Calculated results with some random noise added

At the approximate HSE06 level, the Ta_Hf substitutional defect next to a single Ba atom replacing Hf in monoclinic HfO2 (P21/c) (remark: the host may rearrange around Ba_Hf–Ta_Hf(+1)) shows a E_C − ε(+1/-1) of 4.73 eV.